Machine-learning estimates for known or invented materials:

Formula  Symmetry  Case  Functional  Result
hexagonal WNiP2  P6_3/mmc, hexagonal  neutral V_{W}, tungsten-rich environment  ML-r2SCAN  ΔM_net 0.00 μB
orthorhombic SrLaEr2Au4  Cmme, orthorhombic  -  ML-r2SCAN  Fermi-level density of states 0.65 per eV per atom
cubic SrNbW2  Fm-3m, cubic  -  ML-r2SCAN  mean imaginary part of the interband dielectric function from 800 to 2500 nm 37.1
Pd2GaO6  P-1  -  ML-r²SCAN+rVV10  ν 0.269